Machine-learning estimates for materials that may not exist (not first-principles results)

SrPdCl6 (space group R-3m), (0001) surface by ML-r²SCAN+rVV10 -> ionization energy 7.96 eV
NbMg2N3(1 1 0) (space group Cmc2_1) by ML-r2SCAN -> ionization energy 4.76 eV
MgCs2I3Br(0 1 1) (space group Immm) by ML-r²SCAN+rVV10 -> ionization energy 5.84 eV
potassium sulfide(0 1 0) (space group Cmcm) by ML-r2SCAN -> ionization energy 3.21 eV
SnRb2Te3(0001) (space group P-31c) by ML-r²SCAN+rVV10 -> ionization energy 4.26 eV
CsNaS(1 0 1) (space group P2_1/m) by ML-r²SCAN+rVV10 -> ionization energy 2.97 eV
SnCdCu2Te4(1 1 0) (space group I-42m) by ML-r2SCAN -> ionization energy 5.04 eV
WBe3ZnN4(02-21) (space group R3m) by ML-r2SCAN -> ionization energy 3.84 eV